Estimates, from a fitted model

# ML-estimated band gap [eV]; ML-estimated Debye temperature [K]; ML-estimated formation enthalpy [eV/atom]
Dy(SbS$_{2}$)$_{2}$: 1.32, 232, -0.97
SrHf$_{0.6}$Ti$_{0.4}$O$_{3}$: 3.61, 484, -3.59
EuBa0.2Hg0.8GeSe4: 2.02, 175, -1.04
K$_{0.1}$Rb$_{0.9}$MnF$_{3}$: 7.28, 380, -3.04
Sr$_{2}$Si$_{3}$O$_{8}$: 6.71, 517, -3.33
CsPb$_{2}$Br$_{2}$Cl$_{3}$: 4.11, 126, -1.42
Li$_{0.8}$Na$_{0.2}$IO$_{4}$: 3.43, 327, -0.75
ordered MgTe$_{0.75}$S$_{0.25}$: 3.39, 218, -1.21